Output of a DFT surrogate for real and hypothetical materials.

ML-HSE06 run on orthorhombic K2CdO2 (Pbcn), nitrogen substituting for oxygen (remark: further charges may be stable) finished: acceptor ionization energy (-/0) = 2.35 eV
ML-r2SCAN+rVV10 with HSE06 band edges run on monoclinic Cu2ZnGeTe3S (Cm), gallium substituting for germanium (remark: further charges may be stable) finished: acceptor ionization energy (-/0) = 0.02 eV
ML-r2SCAN with HSE06 band edges run on cubic Ge(SeO3)2 (Pa-3), gallium substituting for germanium (remark: further charges may be stable) finished: acceptor ionization energy (-/0) = 1.20 eV
ML-r2SCAN with HSE06 band edges run on Ca2Sn (Pnma), interstitial Sn (remark: further charges may be stable) finished: acceptor ionization energy (-/0) = 0.23 eV
ML-HSE06 run on trigonal Y8TiAu4S3O18 (P3m1), nitrogen substituting for oxygen (remark: further charges may be stable) finished: acceptor ionization energy (-/0) = 0.62 eV
ML-r2SCAN+rVV10 with HSE06 band edges run on BaYAgTe3 (Cmcm), Ni on Y's site (remark: further charges may be stable) finished: acceptor ionization energy (-/0) = 0.15 eV
ML-DD-RSH-CAM run on monoclinic KSb (P2_1/c), copper substituting for antimony (remark: further charges may be stable) finished: acceptor ionization energy (-/0) = 0.96 eV
ML-r2SCAN+rVV10 with HSE06 band edges run on rhombohedral ordered In0.5Al0.5Sb (R3m), zinc substituting for aluminum (remark: further charges may be stable) finished: acceptor ionization energy (-/0) = 0.01 eV